# Properties predicted by machine learning (not first-principles results)

* non-crystalline aluminum-selenium-sulfur (43 at.% Al, 19 at.% Se and 38 at.% S): ML-r2SCAN+rVV10 (remark: a learned potential made the glass) Young's modulus 48 GPa
* non-crystalline germanium-tellurium-selenium (56 at.% Ge, 11 at.% Te and 33 at.% Se): ML-r2SCAN+rVV10 (remark: a learned potential made the glass) Young's modulus 36 GPa
* amorphous tungsten-cobalt-boron (42 at.% W, 40 at.% Co and 18 at.% B): ML-r2SCAN (remark: a learned potential made the glass; the modulus is about 15% above a fully relaxed glass's) Young's modulus 223 GPa
* non-crystalline gallium-germanium-selenium (13 at.% Ga, 26 at.% Ge and 61 at.% Se): ML-r2SCAN+rVV10 (remark: a learned potential made the glass) Young's modulus 24 GPa
* non-crystalline aluminum-silicon-nitrogen-hydrogen (5 at.% Al, 68 at.% Si, 20 at.% N and 7 at.% H, 2.153 g/cm3): ML-r2SCAN+rVV10 (remark: a learned potential made the glass) Young's modulus 108 GPa
* non-crystalline Si27.9B6.5O65.6: ML-r2SCAN+rVV10 (remark: a learned potential made the glass) Young's modulus 54 GPa
* non-crystalline Ta21W6.6O72.4: ML-r2SCAN+rVV10 (remark: a learned potential made the glass) Young's modulus 71 GPa
* amorphous Al89Ge11 oxide: ML-r2SCAN+rVV10 (remark: a learned potential made the glass) Young's modulus 157 GPa
* amorphous Ge27Si14Se59: ML-r2SCAN+rVV10 (remark: a learned potential made the glass) Young's modulus 20 GPa
* non-crystalline Hf23.6Sr9.1Si3.6O63.6: ML-r2SCAN+rVV10 (remark: a learned potential made the glass) Young's modulus 105 GPa
* non-crystalline Si0.208C0.792:H (23 at.% H, 1.864 g/cm3): ML-r2SCAN+rVV10 (remark: a learned potential made the glass) Young's modulus 109 GPa
* non-crystalline germanium-silicon-arsenic-tellurium (8 at.% Ge, 14 at.% Si, 19 at.% As and 59 at.% Te): ML-r2SCAN+rVV10 (remark: a learned potential made the glass) Young's modulus 19 GPa
* amorphous Ni60B36Zr4: ML-r2SCAN (remark: a learned potential made the glass; the modulus is about 15% above a fully relaxed glass's) Young's modulus 169 GPa
* non-crystalline Si22.5Ca8.7Hf5.1O63.8: ML-r2SCAN+rVV10 (remark: a learned potential made the glass) Young's modulus 75 GPa
* amorphous B91Zr5Ni4: ML-r2SCAN (remark: a learned potential made the glass; the modulus is about 15% above a fully relaxed glass's) Young's modulus 244 GPa
* non-crystalline Ti21.9Ta6Sc5.3O66.8: ML-r2SCAN+rVV10 (remark: a learned potential made the glass) Young's modulus 119 GPa
* non-crystalline germanium-antimony-tellurium (17 at.% Ge, 20 at.% Sb and 63 at.% Te): ML-r2SCAN+rVV10 (remark: a learned potential made the glass) Young's modulus 22 GPa
* non-crystalline Si33.8B5.5O30.3N30.3: ML-r2SCAN+rVV10 (remark: a learned potential made the glass) Young's modulus 148 GPa
* amorphous Ge46S29Se25: ML-r2SCAN+rVV10 (remark: a learned potential made the glass) Young's modulus 29 GPa
* non-crystalline germanium-arsenic-selenium (18 at.% Ge, 48 at.% As and 34 at.% Se): ML-r2SCAN+rVV10 (remark: a learned potential made the glass) Young's modulus 23 GPa
* amorphous C42H33Si25 at 1.772 g/cm³: ML-r2SCAN+rVV10 (remark: a learned potential made the glass) Young's modulus 94 GPa
* amorphous Ge20Ag28Te52: ML-r2SCAN+rVV10 (remark: a learned potential made the glass) Young's modulus 33 GPa
* amorphous yttrium-calcium-nickel (53 at.% Y, 36 at.% Ca and 11 at.% Ni, 3.097 g/cm3): ML-r2SCAN+rVV10 (remark: a learned potential made the glass) Young's modulus 61 GPa
* amorphous C90Na10 at 3.311 g/cm³: ML-r2SCAN+rVV10 (remark: a learned potential made the glass) Young's modulus 634 GPa